Wherever a method is named below, the value is a machine-learned estimate of what it would give, not a calculation or measurement. Some random noise has been added.

With surrogate r2SCAN, the energy of segregation (dopant at the optimal interface site minus dopant in the semiconductor) for W at an interstitial site at the SiGe (110) face beneath a layer of C₄₉-TiSi₂ (remark: an idealized interface) is -2.4 eV.
The short answer is that the surrogate HSE06 binding energy of the complex (neutral defects, positive means attraction) for the Cr_Ge-W_i associate in zincblende SiGe (long-range-ordered alloy) is about 2.28 eV.
With surrogate r2SCAN, the segregation energy (minimum dopant energy over interface sites minus its energy within the semiconductor) for TiB on Si (110) with B substituting for Si at the interface (remark: an idealized interface) is -1.6 eV.
For the relaxed adhesion energy (work per area to split the interface, minimized over which surface keeps the impurity) for Mg (0001) bonded to rock salt-type TiC (001) with Ti at an areal density of 3.9 nm^-2 in between (remark: this method has passed no lab check, and failed one on pairs that react), the surrogate r2SCAN+rVV10 value is 2.06 J/m2.
The surrogate r2SCAN+rVV10 data give the relaxed separation energy per unit area for the interface between Nb (110) and S-terminated 211 MAX-type Ti₂SC (0001) containing a sheet density of 7.9e14 F atoms per cm² (remark: this method has passed no lab check, and failed one on pairs that react) as about 0.35 J/m2.
Modelling Al (111) on tugarinovite-type MoO₂ (010) with 6.2 atoms of P per square nanometre between them (remark: this method has passed no lab check, and failed one on pairs that react) with surrogate r2SCAN+rVV10, one finds that the interfacial work of separation is about 2.7 J/m2.
Question: For the Au_{Si}–Nb_{i} complex in diamond cubic Si (Fd-3m, No. 227), what is the binding energy E_b (neutral defects, isolated defects minus complex) in surrogate HSE06? Answer: about 2.0 eV.
With the surrogate r2SCAN functional, the relaxed adhesion energy (work per area to split the interface, minimized over which surface keeps the impurity) for Ni (001) on TiO2-terminated cubic perovskite-type SrTiO₃ (001) with an amount of N equivalent to 3/4 ML between them (remark: not checked against measurements) works out to about 0.3 J/m2.
In the surrogate r2SCAN description of Co (0001) in contact with rock salt-type TiN (110) across an interface containing 3.2e14 atoms/cm² of Si (remark: not checked against measurements), the relaxed adhesion energy (work per area to split the interface, minimized over which surface keeps the impurity) is 3.1 J/m2.
Within surrogate r2SCAN, the relaxed separation work (lower of the values for leaving the impurity on the film or on the substrate) for Rh (001) on HfO₂ (100) (polar orthorhombic hafnia type) with 3.0 atoms/nm² of Cr trapped beneath the film (remark: not checked against measurements) comes to 1.1 J/m2.
Estimated interstitial binding energy (relative to the existing neutral cluster and a distant neutral interstitial, positive if bound) for Hf at an interstitial site bound to a vacancy whose nearest neighbours include three Sn in diamond-cubic Ge (Fd-3m) (surrogate HSE06): about 2.1 eV.
In the case of a complex of zirconium replacing hafnium and an interstitial sodium atom in monoclinic HfO2 (P2_1/c), the binding energy (> 0 is attractive) for neutral pair from neutral constituents from surrogate HSE06 is 1.1 eV.
This section concerns a single P atom replacing Si at the buried interface of Hf₅Si₃ (Mn5Si3 type)-covered Si (111) (remark: an idealized interface), whose interface segregation energy in surrogate r2SCAN is -1.4 eV.
If surrogate HSE06 is used for interstitial vanadium complexed with a Pd substitutional on Ti in rutile O2Ti, the resulting binding energy of the complex (energy released on pairing) for neutral defects is 4.1 eV.
Result for the Ni-Cr pair (Ni_Be–Crᵢ) in wurtzite BeO, surrogate HSE06 level, pairing energy for neutral pair from neutral constituents (energy released on pairing): 3.1 eV.
For the pair binding energy (isolated defects minus complex) for neutral defects of a substitutional Cd impurity complexed with interstitial Cl in silicon, surrogate HSE06 yields 1.57 eV.
System: B at an interstitial site at the Si (110) face beneath a layer of CoSi₂ (fluorite type) (remark: an idealized interface); functional: surrogate r2SCAN; interfacial segregation energy: -2.2 eV.
What does surrogate r2SCAN give for the dopant segregation energy (positive if the dopant prefers the semiconductor interior to every interface site) of one Ga atom in place of a host Si atom at the Si (111) face beneath a layer of W (remark: an idealized interface)? about -0.7 eV.
